Machine-learning estimates, not calculations

Tl(0001) deposited on RuO2(101) (rutile structure) by ML-r²SCAN+rVV10 (remark: this method has passed no lab check, and failed one on pairs that react) -> work of separation 1.05 J/m²
I4/mmm MoSi2(110) on Pbcn W2C(010) by ML-r²SCAN+rVV10 -> work of separation 4.67 J/m²
PtSi(101) grown on TiGe2(111) by ML-r²SCAN+rVV10 -> work of separation 2.14 J/m²
MoN(10-10) grown on ScPd3(100) by ML-r²SCAN+rVV10 -> work of separation 3.59 J/m²